Q: What does ML-r2SCAN with HSE06 band edges give for the MgAu2/AlN(000-1) interface (remark: this method failed a lab check)?
A: The E_c − E_F at the interface is 2.67 eV.

Q: What does ML-r2SCAN give for InVMoO7 (P21/m)?
A: The ε_∞ (r2SCAN) is 4.37.

Q: What does an ML model of the study of adsorption in HSE06+D4 (starting from r2SCAN's structures) give for the (100) surface of ZrTiO4 (I41/amd)?
A: The HSE06+D4 adsorption energy of hydrogen is 0.55 eV.

Q: What does ML-r2SCAN+rVV10 give for amorphous hafnium aluminum yttrium oxynitride (Al/(Hf+Al+Y) = 0.37, Y/(Hf+Al+Y) = 0.12, N/(N+O) = 0.35) (remark: a learned potential made the glass)?
A: The density is 7.22 g/cm³.

Q: What does ML-r2SCAN+rVV10 give for an Ag2As2Cs3Rb(001) slab (Pm)?
A: The surface formation energy is 0.30 J/m2.

Q: What does ML-r2SCAN give for the neutral zinc vacancy (V_Zn) in Pd3Zn (Pm-3m) (Zn-rich)?
A: The ΔE_f is 2.44 eV.

Task: estimate the ML-r2SCAN result for the (041) surface of N3Zr2C (Cmmm).
Answer: WF 3.45 eV

Q: What does ML-r2SCAN give for the Eu/CdS(000-1) interface?
A: The interfacial energy γ is -5.10 J/m2.

Q: What does ML-r2SCAN give for a Ba7Nb4O24RbSc4(211) slab (P-43m)?
A: The surface formation energy is 1.29 J/m2.

Q: What does ML-r2SCAN+rVV10 with HSE06 band edges give for the PdSe2 monolayer/PtTe interface (remark: this method failed a lab check)?
A: The E_c − E_F at the interface is 1.10 eV.

Task: estimate the ML-r2SCAN+rVV10 result for MnS6Ta3 (Pmma).
Answer: shear modulus 55 GPa

Task: estimate the ML-r2SCAN result for a dilute Ga solute in Li (Fm-3m).
Answer: solution energy referenced to the solute's elemental chemical potential -0.74 eV

Task: estimate the ML-r2SCAN result for Cd2Ti (Immm).
Answer: incompressibility 80 GPa

Q: What does ML-r2SCAN give for TiZn3Zr2 (Cmc2_1)?
A: The shear modulus is 52 GPa.

Q: What does ML-r2SCAN give for H4N2Yb (I4_1/amd)?
A: The shear modulus is 18.4 GPa.

Q: What does ML-r2SCAN+rVV10 give for a Mn3S16Ta8(010) slab (Pmna)?
A: The WF is 4.53 eV.